Estimates, from a fitted model

Columns: ML-estimated fundamental band gap [electron-volts]; ML-estimated Debye temperature [K]; ML-estimated thermal conductivity k [W/(m K)]
LiS2AsO9 5.54 403 2.49
EuSi1.2C4.8 1.28 455 14.9
Y2Sr3TeO9 4.23 475 2.40
RbCr0.7Mo2.3S3 0.66 231 2.06
CrS2O4 2.63 378 3.66
Zn6S5Br2 2.90 257 1.97
Sb2.2Bi1.8Pb7Se13 0.39 169 0.56
Ca0.8Ba0.2O 5.66 506 4.69
ZnCu2Si0.6Sn0.4S4 2.17 334 1.95
Ta2Ca4Sn2O11 3.06 398 1.61
CsBiCl3 2.09 147 0.411
H2Ru6S13 0.96 366 6.9
AgNa3TiS4 2.21 244 0.96
orthorhombic EuNi2CaO4 (Ama2) 1.34 425 4.42
AlAsSbO6 4.37 531 8.7
AuAs3N3Cl9 2.37 135 0.91
Ga4GeSe7 2.48 231 1.25
ErPS 1.25 354 3.33
Sr0.75Ba0.25TiSeO6 3.25 407 2.21
orthorhombic Li2Ca2C3O9 (Amm2) 7.02 493 2.72
Na2HfGeO5 5.09 418 3.05
TiCuAsO5 2.12 418 2.43
EuLi0.3Tl0.7PSe4 1.84 163 0.70
Ge0.13Sn0.87Sb2Te4 0.35 168 0.67